Formula & Symmetry & Method & Result \\
\hline
GaS5Sn6 & C2/m & ML-r2SCAN & ωp 3.47 eV \\
Mo9P2Rh3S20Th2 & Pm & ML-r2SCAN & ωp 0.97 eV \\
Ba2NiPt3Sn4 & P-4m2 & ML-r2SCAN & ωp 4.08 eV \\
Al8FeV2 & C2/m & ML-r2SCAN & ωp 1.77 eV \\
Nb3Co2Ni14B3Ru3 & C2/m & ML-r2SCAN & ωp 2.23 eV \\
Al2Cu4Zn3 & P-3m1 & ML-r2SCAN & ωp 7.84 eV \\
Cu3Ga4Mg2 & Fmmm & ML-r2SCAN & ωp 6.62 eV \\
Cu5Ga & P-3m1 & ML-r2SCAN & ωp 8.48 eV \\
NRe & Pm-3m & ML-r2SCAN & ωp 7.49 eV \\
C6CrMo3N2Ti8 & P4mm & ML-r2SCAN & ωp 3.12 eV \\
Co2GeMg & C222 & ML-r2SCAN & ωp 2.77 eV \\
Hf6N8Ti & Fm-3m & ML-r2SCAN & ωp 5.60 eV \\
Ca2NNiPt & P4/mmm & ML-r2SCAN & ωp 3.90 eV \\
Sr2Al5Zn2Co2 & C2221 & ML-r2SCAN & ωp 2.53 eV \\
Au9Ca3Cu7Mg5 & Cmmm & ML-r2SCAN & ωp 5.07 eV \\
Ge3MgPd4Y2 & P-4m2 & ML-r2SCAN & ωp 4.39 eV \\
Sc2Si5Ti & Amm2 & ML-r2SCAN & ωp 3.39 eV \\
PdSe6Ti3 & R-3 & ML-r2SCAN & ωp 1.90 eV \\
CoLa3 & P4/mmm & ML-r2SCAN & ωp 3.73 eV \\
AlS3Y6 & P21/m & ML-r2SCAN+rVV10 & ωp 1.67 eV \\
CCoCrGa & F-43m & ML-r2SCAN & ωp 2.51 eV \\
Ni2TaTi5U & P63/mmc & ML-r2SCAN & ωp 2.10 eV \\
Ga2InSc6 & Immm & ML-r2SCAN & ωp 1.40 eV \\
AgSiZn2 & P4/mmm & ML-r2SCAN & ωp 8.27 eV \\
Fe3Ni4S4Se8 & R3 & ML-r2SCAN & ωp 1.47 eV \\
In2Y & P63/mmc & ML-r2SCAN & ωp 2.68 eV \\
Cu5Hg4Pd4W5 & Pccm & ML-r2SCAN & ωp 4.19 eV \\
Bi2CoTm6 & P-62m & ML-r2SCAN+rVV10 & ωp 1.96 eV \\
AlBe2Pt3 & Cmmm & ML-r2SCAN & ωp 6.85 eV \\
Cr2In14IrMg & P-1 & ML-r2SCAN & ωp 3.04 eV \\
BCo6Sr2 & Fm-3m & ML-r2SCAN & ωp 2.60 eV \\
Ge3Nb4W & I4/mcm & ML-r2SCAN & plasma energy ħω_p (r2SCAN) 3.02 eV \\